Estimated by a model fitted to DFT

At the ML-estimated r2SCAN+rVV10 level, Cr (110) deposited on V2C (111) (remark: this method has passed no lab check, and failed one on pairs that react) shows a work of separation of 3.62 J/m².
According to ML-estimated r2SCAN+rVV10, F-43m GaAs (110) grown on R-3m Bi2Se3 (0001) has a work of separation of 0.21 J/m².
At the ML-estimated r2SCAN+rVV10 level, Pm-3m CsPbBr3 (110) grown on F-43m CdTe (110) shows a work of separation of 0.33 J/m².
According to ML-estimated r2SCAN+rVV10, Pm-3m RuAl(110) on I-42d CuInSe2(101) (remark: this method failed a lab check: work of separation) has a work of separation of 1.69 J/m².
According to ML-estimated r2SCAN+rVV10, Zr (0001) deposited on CeO2 (110) (remark: this method failed a lab check: a work of adhesion's change between two substrates) has a work of separation of 3.64 J/m².
According to ML-estimated r2SCAN+rVV10, Fm-3m Ir (100) grown on P42/n Zr3Si (100) has a work of separation of 5.76 J/m².
At the ML-estimated r2SCAN+rVV10 level, R-3m YOF (0001) grown on R-3m Th3N4 (0001) shows a work of separation of 1.34 J/m².
At the ML-estimated r2SCAN+rVV10 level, Cmc21 Bi2SiO5 (100) grown on Fd-3m MgIn2S4 (100) shows a work of separation of 1.24 J/m².
At the ML-estimated r2SCAN+rVV10 level, Pmmn Ag3Sn (001) grown on Pm-3m TmTl (100) shows a work of separation of 2.34 J/m².
According to ML-estimated r2SCAN+rVV10, R-3m Ti5Al2C3(0001) on Fd-3m HfMo2(111) has a work of separation of 5.31 J/m².
According to ML-estimated r2SCAN+rVV10, Ag (001) deposited on CeO2 (110) (remark: this method failed a lab check: a work of adhesion's change between two substrates) has a work of separation of 0.94 J/m².
At the ML-estimated r2SCAN+rVV10 level, P-3m1 Sm2O2S (0001) grown on Pnma GeSe (100) shows a work of separation of 0.51 J/m².